bilayer TiGeSe by ML-r2SCAN+rVV10 (remark: this method failed a lab check) => work of separation 0.465 J/m²
bilayer ZnC4H2O4(H2O)2 by ML-r2SCAN+rVV10 (remark: this method failed a lab check) => work of separation 0.621 J/m²
stack of two GeFe$_{2}$Te$_{3}$ monolayers by ML-r2SCAN+rVV10 (remark: this method failed a lab check) => work of separation 0.336 J/m²
bilayer CoAsS3 by ML-r2SCAN+rVV10 (remark: this method failed a lab check) => work of separation 0.347 J/m²
bilayer RhSeBr by ML-r2SCAN+rVV10 (remark: this method failed a lab check) => work of separation 0.278 J/m²
stack of two MoCu$_{2}$S$_{4}$ monolayers by ML-r2SCAN+rVV10 (remark: this method failed a lab check) => work of separation 0.282 J/m²
stack of two BiAsS$_{4}$ monolayers by ML-r2SCAN+rVV10 (remark: this method failed a lab check) => work of separation 0.248 J/m²
stack of two CrBr$_{2}$ monolayers by ML-r2SCAN+rVV10 (remark: this method failed a lab check) => work of separation 0.207 J/m²
stack of two NbAsSe monolayers by ML-r2SCAN+rVV10 (remark: this method failed a lab check) => work of separation 0.430 J/m²
stack of two CdC$_{4}$P$_{2}$H$_{4}$Cl$_{2}$ monolayers by ML-r2SCAN+rVV10 (remark: this method failed a lab check) => work of separation 0.260 J/m²
stack of two AlOBr monolayers by ML-r2SCAN+rVV10 (remark: this method failed a lab check) => work of separation 0.224 J/m²
stack of two W$_{3}$Se$_{4}$ monolayers by ML-r2SCAN+rVV10 (remark: this method failed a lab check) => work of separation 0.367 J/m²
bilayer VPS3 by ML-r2SCAN+rVV10 (remark: this method failed a lab check) => work of separation 0.264 J/m²
bilayer VPd2Te3 by ML-r2SCAN+rVV10 (remark: this method failed a lab check) => work of separation 0.427 J/m²
bilayer V2Se by ML-r2SCAN+rVV10 (remark: this method failed a lab check) => work of separation 0.489 J/m²
two-layer BaGeTe3 slab by ML-r2SCAN+rVV10 (remark: this method failed a lab check) => work of separation 0.312 J/m²
stack of two ScPSe$_{4}$ monolayers by ML-r2SCAN+rVV10 (remark: this method failed a lab check) => work of separation 0.249 J/m²
stack of two TaInTe$_{4}$ monolayers by ML-r2SCAN+rVV10 (remark: this method failed a lab check) => work of separation 0.316 J/m²
bilayer AlSb2S4F by ML-r2SCAN+rVV10 (remark: this method failed a lab check) => work of separation 0.367 J/m²
stack of two Li$_{2}$CrSe$_{4}$ monolayers by ML-r2SCAN+rVV10 (remark: this method failed a lab check) => work of separation 0.302 J/m²
stack of two Zr$_{2}$Te monolayers by ML-r2SCAN+rVV10 (remark: this method failed a lab check) => work of separation 0.481 J/m²
stack of two Pd$_{3}$Pb$_{2}$Te$_{2}$ monolayers by ML-r2SCAN+rVV10 (remark: this method failed a lab check) => work of separation 0.572 J/m²
stack of two NbO$_{2}$Cl monolayers by ML-r2SCAN+rVV10 (remark: this method failed a lab check) => work of separation 0.257 J/m²
stack of two MnP$_{2}$Se$_{7}$ monolayers by ML-r2SCAN+rVV10 (remark: this method failed a lab check) => work of separation 0.256 J/m²
stack of two HgBi$_{2}$S$_{4}$ monolayers by ML-r2SCAN+rVV10 (remark: this method failed a lab check) => work of separation 0.501 J/m²
two-layer PtCl2S slab by ML-r2SCAN+rVV10 (remark: this method failed a lab check) => work of separation 0.251 J/m²
stack of two Y$_{2}$Te$_{2}$Se monolayers by ML-r2SCAN+rVV10 (remark: this method failed a lab check) => work of separation 0.265 J/m²
stack of two CaGa$_{2}$S$_{4}$ monolayers by ML-r2SCAN+rVV10 (remark: this method failed a lab check) => work of separation 0.292 J/m²
stack of two Sr$_{2}$CdO$_{2}$I$_{2}$ monolayers by ML-r2SCAN+rVV10 (remark: this method failed a lab check) => work of separation 0.272 J/m²
bilayer LaAgNb2Se6 by ML-r2SCAN+rVV10 (remark: this method failed a lab check) => work of separation 0.370 J/m²
stack of two TaPtTe$_{4}$ monolayers by ML-r2SCAN+rVV10 (remark: this method failed a lab check) => work of separation 0.368 J/m²
stack of two Ta$_{2}$SiTe$_{4}$ monolayers by ML-r2SCAN+rVV10 (remark: this method failed a lab check) => work of separation 0.338 J/m²